Estimated by a model fitted to DFT

crystal	functional	remark	work of separation [J/m²]
TaRu(110)/MgGeP₂(110) junction	ML-predicted r2SCAN+rVV10	this method failed a lab check: work of separation	3.05
Cmcm ZrSi(001) on I4/mmm In(101)	ML-predicted r2SCAN+rVV10	-	1.66
Re(0001) on NbSi2(11−21) (C40 structure)	ML-predicted r2SCAN+rVV10	this method has passed no lab check, and failed one on pairs that react	4.77
Cmcm VB(111) on P21/c As2Se3(010)	ML-predicted r2SCAN+rVV10	this method failed a lab check: work of separation	1.8
AuSn(101̄1)/Cu(100) junction	ML-predicted r2SCAN+rVV10	-	2.31
HfTe₅(010)/MgBr₂(0001) junction	ML-predicted r2SCAN+rVV10	this method failed a lab check: work of separation	0.16
Zr₅Al₃C(101̄1)/Hf₅Ge₃(101̄1) junction	ML-predicted r2SCAN+rVV10	-	3.92
ZrW₂(110)/Y₆WO₁₂(101̄1) junction	ML-predicted r2SCAN+rVV10	this method failed a lab check: work of separation	2.25
HfRu(100)/Li(111) junction	ML-predicted r2SCAN+rVV10	-	2.71
K(110)/Ho(0001) junction	ML-predicted r2SCAN+rVV10	-	0.72
CuZn(110)–W₂C(101) (ζ-Fe2N structure) interface	ML-predicted r2SCAN+rVV10	this method has passed no lab check, and failed one on pairs that react	3.05
Fm-3m Pt(111) on Pm-3m TiRu(111)	ML-predicted r2SCAN+rVV10	-	5.6
PrB₆(111)/Sc₂C(0001) junction	ML-predicted r2SCAN+rVV10	-	2.85
Ru(101̄1)/Nb₃Au(110) junction	ML-predicted r2SCAN+rVV10	-	5.51
hexagonal Co(0001)/TlBiTe₂(0001) junction	ML-predicted r2SCAN+rVV10	this method failed a lab check: work of separation	0.65
Pd₄S(001)/Ta₃Al₂C(100) junction	ML-predicted r2SCAN+rVV10	-	5.26
P63/mcm Sc5Ge3(10-10) on Fm-3m Pt(100)	ML-predicted r2SCAN+rVV10	-	5.35
Fm-3m LaH2(111) on Pm-3m TbZn(110)	ML-predicted r2SCAN+rVV10	-	1.64
Nb₂C(201)/Y₂C(0001) junction	ML-predicted r2SCAN+rVV10	-	2.76
CuS₂(110)/LiF(100) junction	ML-predicted r2SCAN+rVV10	this method failed a lab check: work of separation	0.23
Zr₂InN(0001)/ZnCN₂(110) junction	ML-predicted r2SCAN+rVV10	this method failed a lab check: work of separation	2.08
P-3m1 Ti2O(0001) on Pnma CaSnO3(001)	ML-predicted r2SCAN+rVV10	this method failed a lab check: work of separation	5.53
BaF₂(110)/tetragonal ZrO₂(100) junction	ML-predicted r2SCAN+rVV10	-	0.97
Au(111)/YbSi₂(101̄1) junction	ML-predicted r2SCAN+rVV10	-	2.08
TeO₂(101)/TeO₃(101̄1) junction	ML-predicted r2SCAN+rVV10	-	1.12
ZrB₂(101̄1)/RuGa₂(001) junction	ML-predicted r2SCAN+rVV10	this method failed a lab check: work of separation	3.1
Fd-3m YIr2(111) on F-43m CdTe(111)B	ML-predicted r2SCAN+rVV10	this method failed a lab check: work of separation	2.18
TbHg(100)/LiH(100) junction	ML-predicted r2SCAN+rVV10	this method failed a lab check: work of separation	0.86
P63/m Nb3Se4(11-20) on I4/mmm Sr4As2O(001)	ML-predicted r2SCAN+rVV10	this method failed a lab check: work of separation	0.65
Cu(111)–V-terminated SrVO₃(001) (cubic perovskite structure) interface	ML-predicted r2SCAN+rVV10	this method has passed no lab check, and failed one on pairs that react	1.31
Zr(0001)–ZrO₂(210) (polar orthorhombic hafnia structure) interface	ML-predicted r2SCAN+rVV10	this method failed a lab check: a work of adhesion's change between two substrates	2.17
TmMg(110)/Sr₃SiO(100) junction	ML-predicted r2SCAN+rVV10	this method failed a lab check: work of separation	1.14